Surrogate-model predictions

According to surrogate r2SCAN+rVV10, a film of Ir(100) on TaN(11-20) (P-6m2) has a W_sep of 4.78 J/m^2.
At the surrogate r2SCAN+rVV10 level, Pb(111) on ZrC(110) (rock salt structure) (remark: this method has passed no lab check, and failed one on pairs that react) shows a W_sep of 2.18 J/m^2.
According to surrogate r2SCAN+rVV10, Pm-3m MgAg(110) on P6/mmm ThIr5(0001) has a W_sep of 3.84 J/m^2.
According to surrogate r2SCAN+rVV10, P63/mmc Ti3Al(10-10) on I4/mcm CuAl2(110) has a W_sep of 3.42 J/m^2.
At the surrogate r2SCAN+rVV10 level, Im-3m Cr(110) on Pm-3m Sr3BiN(100) (remark: this method failed a lab check: work of separation) shows a W_sep of 1.68 J/m^2.
According to surrogate r2SCAN+rVV10, Ta(110) on top of Li3PO4(110) (lithiophosphate type) (remark: this method failed a lab check: a work of adhesion's change between two substrates) has a W_sep of 0.84 J/m^2.
According to surrogate r2SCAN+rVV10, a film of GdGaO3(100) on cubic GeTe(110) has a W_sep of 0.51 J/m^2.
At the surrogate r2SCAN+rVV10 level, a film of TiGa3(112) on HoTl(100) shows a W_sep of 2.66 J/m^2.